Machine-learning estimates, not calculations

monoclinic HfO$_{2}$ in P2$_{1}$/c, calcium–calcium complex (Ca$_{Hf}$–Ca$_{Hf}$) / ML-estimated HSE06 / binding energy E$_{b}$ (positive means attraction) for Ca$_{Hf}^{0}$ + Ca$_{Hf}^{0}$ -> (Ca$_{Hf}$-Ca$_{Hf}$)$^{0}$: 0.58 eV
w-AlN, zinc–arsenic complex (Zn$_{Al}$–As$_{N}$) / surrogate HSE06 / binding energy E$_{b}$ (positive means attraction) for As$_{N}^{+2}$ + Zn$_{Al}^{0}$ -> (As$_{N}$-Zn$_{Al}$)$^{+2}$: 2.26 eV
Si$_{2}$N$_{2}$O in Cmc2$_{1}$, phosphorus–iron complex (P$_{O}$–Fe$_{Si}$) / surrogate HSE06 / binding energy E$_{b}$ (positive means attraction) for Fe$_{Si}^{-2}$ + P$_{O}^{-1}$ -> (Fe$_{Si}$-P$_{O}$)$^{-3}$: -1.07 eV
monoclinic Ga$_{2}$O$_{3}$, selenium–calcium complex (Se$_{O}$–Ca$_{Ga}$) / surrogate HSE06 / binding energy E$_{b}$ (positive means attraction) for Ca$_{Ga}^{0}$ + Se$_{O}^{+4}$ -> (Ca$_{Ga}$-Se$_{O}$)$^{+4}$: 1.92 eV
diamond cubic Si, manganese–aluminum complex (Mn$_{i}$–Al$_{Si}$) / estimated HSE06 / binding energy E$_{b}$ (positive means attraction) for Al$_{Si}^{-1}$ + Mn$_{i}^{+2}$ -> (Al$_{Si}$-Mn$_{i}$)$^{+1}$: 1.2 eV
zinc-blende GaAs in F-43m, Ca on Ga's site next to P on Ga's site / surrogate HSE06 / binding energy E$_{b}$ (positive means attraction) for Ca$_{Ga}^{-1}$ + P$_{Ga}^{0}$ -> (Ca$_{Ga}$-P$_{Ga}$)$^{-1}$: 0.31 eV
diamond-cubic Ge, nickel–potassium complex (Ni$_{i}$–K$_{Ge}$) / surrogate HSE06 / binding energy E$_{b}$ (positive means attraction) for K$_{Ge}^{-1}$ + Ni$_{i}^{0}$ -> (K$_{Ge}$-Ni$_{i}$)$^{-1}$: 0.81 eV
monoclinic ZrO$_{2}$, zinc–phosphorus complex (Zn$_{Zr}$–P$_{O}$) / surrogate HSE06 / binding energy E$_{b}$ (positive means attraction) for P$_{O}^{+7}$ + Zn$_{Zr}^{-2}$ -> (P$_{O}$-Zn$_{Zr}$)$^{+5}$: 4.03 eV
MgO in Fm-3m, nitrogen–scandium complex (N$_{i}$–Sc$_{Mg}$) / ML-estimated HSE06 / binding energy E$_{b}$ (positive means attraction) for Sc$_{Mg}^{0}$ + N$_{i}^{-1}$ -> (Sc$_{Mg}$-N$_{i}$)$^{-1}$: 0.7 eV
4H-SiC, titanium–magnesium complex (Ti$_{C}$–Mg$_{Si}$) / surrogate HSE06 / binding energy E$_{b}$ (positive means attraction) for Mg$_{Si}^{-1}$ + Ti$_{C}^{0}$ -> (Mg$_{Si}$-Ti$_{C}$)$^{-1}$: 1.5 eV
α-Al$_{2}$O$_{3}$ in R-3c, manganese–yttrium complex (Mn$_{i}$–Y$_{Al}$) / ML-HSE06 / binding energy E$_{b}$ (positive means attraction) for Y$_{Al}^{0}$ + Mn$_{i}^{-1}$ -> (Y$_{Al}$-Mn$_{i}$)$^{-1}$: 0.59 eV
wurtzite GaN in P63mc, P on Ga's site next to P on N's site / ML-estimated HSE06 / binding energy E$_{b}$ (positive means attraction) for P$_{Ga}^{0}$ + P$_{N}^{0}$ -> (P$_{Ga}$-P$_{N}$)$^{0}$: 1.04 eV
InGaZnO4 in P2/m, Sn on In's site next to interstitial K, an ordered alloy / surrogate HSE06 / binding energy E$_{b}$ (positive means attraction) for Sn$_{In}^{+1}$ + K$_{i}^{+1}$ -> (Sn$_{In}$-K$_{i}$)$^{+2}$: -0.39 eV
wurtzite ZnO, sodium–silicon complex (Na$_{i}$–Si$_{Zn}$) / surrogate HSE06 / binding energy E$_{b}$ (positive means attraction) for neutral pair from neutral constituents: -1.04 eV
CuAu-type In$_{0.5}$Ga$_{0.5}$As, lithium–chlorine complex (Li$_{In}$–Cl$_{As}$), ordered alloy / ML-predicted HSE06 / binding energy E$_{b}$ (positive means attraction) for neutral pair from neutral constituents: 2.73 eV
cubic diamond (C), oxygen–sulfur complex (O$_{i}$–S$_{C}$) / ML-HSE06 / binding energy E$_{b}$ (positive means attraction) for Fermi level at the conduction band minimum: 2.86 eV
hexagonal La$_{2}$O$_{3}$ in P-3m1, fluorine–yttrium complex (F$_{i}$–Y$_{La}$) / surrogate HSE06 / binding energy E$_{b}$ (positive means attraction) for Fermi level in the middle of the gap: 0.23 eV
beta-Si$_{3}$N$_{4}$, sodium–magnesium complex (Na$_{i}$–Mg$_{Si}$) / ML-estimated HSE06 / binding energy E$_{b}$ (positive means attraction) for Mg$_{Si}^{-2}$ + Na$_{i}^{+1}$ -> (Mg$_{Si}$-Na$_{i}$)$^{-1}$: 1.58 eV
zinc-blende InP in F-43m, Be on In's site next to Zr on In's site / surrogate HSE06 / binding energy E$_{b}$ (positive means attraction) for Fermi level at the valence band maximum: 0.28 eV
hexagonal GeO$_{2}$, strontium–nitrogen complex (Sr$_{Ge}$–N$_{O}$) / estimated HSE06 / binding energy E$_{b}$ (positive means attraction) for N$_{O}^{0}$ + Sr$_{Ge}^{-2}$ -> (N$_{O}$-Sr$_{Ge}$)$^{-2}$: 0.05 eV
HfSiO4 in I41/amd, C on Hf's site next to F on O's site / ML-estimated HSE06 / binding energy E$_{b}$ (positive means attraction) for neutral pair from neutral constituents: 3 eV